Surrogate-model predictions

P63/mmc Ti2InN(0001) on P42/mnm CrO2(100) | estimated r²SCAN+rVV10 | separation work 5.45 J/m²
hexagonal ScB2 (0001)/tetragonal CaHCl (001) | estimated r²SCAN+rVV10 (remark: this method failed a lab check: work of separation) | separation work 0.59 J/m²
R3m BaTiO3(11-20) on I-42d ZnSnAs2(110) | estimated r²SCAN+rVV10 | separation work 1.04 J/m²
P213 PdGa(100) on Fm-3m PrH2(111) | estimated r²SCAN+rVV10 | separation work 1.76 J/m²
fcc Pd (110)/tetragonal Bi2O2Se (103) | estimated r²SCAN+rVV10 (remark: this method failed a lab check: work of separation) | separation work 1.93 J/m²
columbite CaNb2O6 (010)/cubic SrO (100) | estimated r²SCAN+rVV10 | separation work 1.25 J/m²
orthorhombic K2Se3 (110)/rock-salt NaI (100) | estimated r²SCAN+rVV10 | separation work 0.18 J/m²
film of La (001) on KCl (001) (rock salt type) | estimated r²SCAN+rVV10 (remark: this method failed a lab check: a work of adhesion's change between two substrates) | ideal work of separation (W_sep) 0.37 J/m²
Cmcm ZrSi2(001) on Pm-3m YZn(110) | estimated r²SCAN+rVV10 | separation work 2.79 J/m²
rock-salt HoS (100)/orthorhombic InOF (100) | estimated r²SCAN+rVV10 (remark: this method failed a lab check: work of separation) | separation work 2.5 J/m²
rhombohedral Zr3O (10-11)/CsCl-type NdZn (110) | estimated r²SCAN+rVV10 | separation work 2.54 J/m²
film of Au (111) on ZnAl2O4 (001) (spinel type) | estimated r²SCAN+rVV10 (remark: this method failed a lab check: a work of adhesion's change between two substrates) | ideal work of separation (W_sep) 0.78 J/m²
tetragonal Cu2HgGeS4 (110)/cubic InAs (110) | estimated r²SCAN+rVV10 | separation work 0.95 J/m²
orthorhombic SrCaSi (001)/cubic BAs (110) | estimated r²SCAN+rVV10 | separation work 1.06 J/m²
TiSi2 (010) [Cmcm]/sillenite Bi12SiO20 (100) | estimated r²SCAN+rVV10 (remark: this method failed a lab check: work of separation) | separation work 2.1 J/m²
perovskite Ti3AlC (100)/cubic LaMg (100) | estimated r²SCAN+rVV10 | separation work 2.21 J/m²